Machine-learning estimates, not calculations

When the tantalum-vacancy pair (Ta_Al–V_O) in θ-Al2O3 is calculated with ML-estimated HSE06 hybrid DFT (remark: shallow levels aren't counted), the (-1/-2) level's depth below the conduction band minimum is 0.34 eV.